{"formula": "Mg2Ti2Zn3Pt2Rh4", "sg": "Amm2", "xc": "ML-r²SCAN", "cohesive energy with SOC [eV atom⁻¹]": 4.45}
{"formula": "Ba2CaP2", "sg": "Cmc21", "xc": "ML-r²SCAN+rVV10 and r²SCAN", "highest polar longitudinal optical phonon frequency [cm^-1]": 316}